Machine-learned estimates follow: all values approximate what the named method would give, and none is a calculation or measurement. Some random noise has been added.

If you need the energy of segregation (dopant at the optimal interface site minus dopant in the semiconductor) for As on the Si sublattice in the interfacial region of SrGe/Si(110) (remark: an idealized interface), surrogate r2SCAN gives about -1.8 eV.
If you need the dopant segregation energy for the ZrSi2/Si(110) heterointerface hosting the B interstitial (remark: an idealized interface), surrogate r2SCAN gives about -2.9 eV.
We consider the Au (fcc)/Si(111) interface with an interstitial Mn atom (remark: an idealized interface), for which the surrogate r2SCAN solute segregation energy (energy with the dopant at its preferred interface site less that with it in the semiconductor) is -1.2 eV.
With exchange and correlation described by surrogate r2SCAN, the dopant segregation energy (best interface site relative to the semiconductor interior, negative if the interface is preferred) for an extra Ta atom between lattice sites in the interfacial region of Zr5Ge3 (Mn5Si3 type)/Ge(111) (remark: an idealized interface) is -3.43 eV.
Result for interstitial B where TiSi meets SiGe(001) (remark: an idealized interface), surrogate r2SCAN level, dopant segregation energy: -4.18 eV.
If surrogate r2SCAN is used for the amorphous Mg0.8Al0.2O1.1/Si(001) heterointerface hosting Cu at an interstitial site (remark: an idealized interface; a learned potential made the glass), the resulting segregation energy (minimum dopant energy over interface sites minus its energy within the semiconductor) is 0.12 eV.
